A fitted model's guesses (not calculations).

[ML-r2SCAN] tetragonal ordered Mg0.25Zn0.75Te (I-42m, no. 121), point defect V_Te^0, Te-rich: energy of formation = 3.59 eV
[ML-r2SCAN] orthorhombic SmCa6O8 (Pmn21, no. 31), point defect V_O^0, O-rich: energy of formation = 0.38 eV
[ML-r2SCAN] tetragonal AlMnV2 (I4mm, no. 107), point defect Vac_V^0, V-rich: energy of formation = 2.03 eV
[ML-r²SCAN+rVV10] orthorhombic CuAc2CsTeSe3 (Cmcm, no. 63), point defect V_Te^0, Te-rich: energy of formation = 4.34 eV
[ML-r2SCAN] hexagonal In5SnY3 (P-62m, no. 189), point defect V_Sn^0, Sn-rich: energy of formation = 0.64 eV
[ML-r2SCAN] orthorhombic Pd3Ni (Pnma, no. 62), point defect V_Ni^0, Ni-rich: energy of formation = 1.11 eV
[ML-r²SCAN+rVV10] B12H8CdN8S2 (P-1), neutral N vacancy, N-rich: energy of formation = 7.24 eV
[ML-HSE06] orthorhombic Al5O9La (Cmc21, no. 36), point defect V_O^0, O-rich: energy of formation = 6.25 eV
[ML-HSE06] Cd2SeTe (P-4m2), neutral Se vacancy, Se-rich: energy of formation = 2.90 eV
[ML-r²SCAN+rVV10] Zr4ScCoTe6As2 (R3m), neutral As vacancy, As-rich: energy of formation = 3.45 eV
[ML-r²SCANh] orthorhombic ZnFeO4B (Pmc21, no. 26), point defect V_O^0, O-rich: energy of formation = 4.13 eV
[ML-r2SCAN] Co2Pd6Cu (Fmmm), neutral Co vacancy, Co-rich: energy of formation = 1.30 eV
[ML-r2SCAN] cubic Al5Tl3S12 (Ia-3d, no. 230), point defect V_S^0, S-rich: energy of formation = 1.15 eV
[ML-r2SCAN] orthorhombic KCu4SiIr4 (Pban, no. 50), point defect V_Ir^0, Ir-rich: energy of formation = 1.16 eV
[ML-r2SCAN] Hf2Zr2O (P-3m1), neutral Zr vacancy, Zr-rich: energy of formation = 2.74 eV
[ML-r2SCAN] cubic triiron silicide (Pm-3m, no. 221), point defect V_Fe^0, Fe-rich: energy of formation = 1.55 eV